Crystal  Symmetry  Theory  Result
CsVOF4  C2  ML-r2SCAN+rVV10 shifted to the HSE06 gap  optical birefringence (λ → ∞) 0.125
Mg4Sn4O11  P1  ML-r²SCAN  predicted band gap with SOC 1.88 eV
Zn7Ga8GeP8S8  P1  ML-HSE  predicted band gap with SOC 1.83 eV
SrAs2  Pc  ML-r2SCAN+rVV10 and r2SCAN  largest longitudinal piezoelectric charge coefficient 5.8 pC/N